junction between In$_{0.5}$Al$_{0.375}$Ga$_{0.125}$As and In$_{0.375}$Al$_{0.625}$As$_{0.75}$P$_{0.25}$ (substrate: GaP$_{0.125}$Sb$_{0.875}$(001)) | ML-HSE06 + SOC (remark: this method failed a lab check) | valence band offset of In$_{0.5}$Al$_{0.375}$Ga$_{0.125}$As with respect to In$_{0.375}$Al$_{0.625}$As$_{0.75}$P$_{0.25}$ 0.1 eV
La$_{3}$CuIr$_{7}$ (R$\bar{3}$m) | ML-r2SCAN | bulk elastic modulus 190 GPa
TiSi$_{2}$O$_{6}$(10$\bar{1}$) surface (C2/c), from the bulk band edges | ML-HSE06 | ionisation energy 9.2 eV
SrAg$_{2}$GeS$_{4}$(10$\bar{1}$4) surface (P3$_{1}$21) | ML-RPBE | C adsorption energy (RPBE) 4.3 eV